These calculated values have been blurred a little, so none is exact.

Checked the approximate HSE06 E_bind ((N_C-O_C)^+2 from N_C^+1 + O_C^+1, positive means attraction) for N on C's site next to O on C's site in 3C-SiC (F-43m) and got about -1.0 eV.
The E_bind (n-type limit, EF = Ec, positive means attraction) that approximate HSE06 assigns to the gallium–nitrogen complex (Ga_Zr–N_O) in m-ZrO2 is 0.36 eV.
Note that the approximate HSE06 E_bind ((Ga_Si-N_Si)^0 from Ga_Si^-1 + N_Si^+1, positive means attraction) for the gallium–nitrogen complex (Ga_Si–N_Si) in Si is 1.2 eV.
For the E_bind (EF = Ev + Eg/2, positive means attraction) of the iron–hafnium complex (Fe_Ga–Hf_Ga) in β-Ga2O3, approximate HSE06 yields about -0.26 eV.
For a system consisting of Bi on Ge's site next to Sn on Ge's site in diamond-cubic Ge (Fd-3m), the approximate r2SCAN E_bind ((Bi_Ge-Sn_Ge)^+1 from Bi_Ge^+1 + Sn_Ge^0, positive means attraction) is about 0.27 eV.
The approximate r2SCAN functional places the E_bind ((Zn_Al-Cu_i)^+2 from Zn_Al^0 + Cu_i^+2, positive means attraction) for Zn on Al's site next to interstitial Cu in alpha-Al2O3 (R-3c) (remark: Zn_Al–Cu_i(+2) can rearrange into a lower defect; Zn_Al–Cu_i can rearrange into a lower defect) at about 1.3 eV.
With the approximate HSE06 functional, the E_bind ((As_C-Si_C)^-1 from As_C^0 + Si_C^0 + e⁻, positive means attraction) for the arsenic–silicon complex (As_C–Si_C) in cubic diamond (C) works out to -1.14 eV.
